Values estimated by a neural network (not simulated directly).

triclinic CrMoF7 [#1]
functional: ML-r2SCAN+U+rVV10
hole effective mass m_h*: 12.2 m0

CsBi3F10 [P-1]
functional: ML-r2SCAN meta-GGA
hole effective mass m_h*: 7.7 m0

trigonal Li2Ga2ReTe2Se4 [#156]
functional: ML-r2SCAN, averaged at 300 K, over all directions
mean hole effective mass m_h*: 0.97 m0

tetragonal ordered Na0.2Cs0.8Br [#87]
functional: ML-r2SCAN+rVV10
hole effective mass m_h*: 3.9 m0

monoclinic ScOI [#14]
functional: ML-r2SCAN+rVV10
hole effective mass m_h*: 0.96 m0

Sr2YBiO6 [I4/mmm]
functional: ML-r2SCAN meta-GGA
hole effective mass m_h*: 2.30 m0

tetragonal BaLa2ZnS2Cl6 [#129]
functional: ML-r2SCAN+rVV10
hole effective mass m_h*: 1.90 m0

monoclinic Rb2Tl3InCl6 [#12]
functional: ML-r2SCAN+rVV10
hole effective mass m_h*: 2.17 m0

AgAsOF4 [P21/c]
functional: ML-r2SCAN meta-GGA
hole effective mass m_h*: 10.4 m0

tetragonal Sr8Bi5Cl [#82]
functional: ML-r2SCAN+rVV10
hole effective mass m_h*: 0.55 m0

orthorhombic Tl8Br3ClF20 [#35]
functional: ML-r2SCAN meta-GGA
hole effective mass m_h*: 5.3 m0

Al2Se2Te [C2/m]
functional: ML-r2SCAN+rVV10
hole effective mass m_h*: 0.88 m0